Properties predicted by machine learning for materials that may not exist.

| compound | functional | remark | Young's modulus E [GPa] |
|---|---|---|---|
| amorphous Bi0.52Nb0.33Ge0.11Al0.04O1.885 | ML-r2SCAN+rVV10 | a learned potential made the glass | 58 |
| amorphous P47La28Fe25 oxide | ML-r2SCAN+rVV10 | a learned potential made the glass | 62 |
| amorphous In0.39Sn0.23Ga0.2B0.18O1.615 | ML-r2SCAN+rVV10 | a learned potential made the glass | 107 |
| amorphous Si83Ir9B8 oxynitride with 37% N | ML-r2SCAN+rVV10 | a learned potential made the glass | 121 |
| amorphous Ta0.6Ti0.33Sc0.07O2.265 | ML-r2SCAN+rVV10 | a learned potential made the glass | 100 |
| amorphous Se29Te62Zn9 | ML-r2SCAN+rVV10 | a learned potential made the glass | 19.8 |
| amorphous Si59Al26Zr15 oxide | ML-r2SCAN+rVV10 | a learned potential made the glass | 80 |
| amorphous Ti0.68Hf0.24Sn0.08O2 | ML-r2SCAN+rVV10 | a learned potential made the glass | 130 |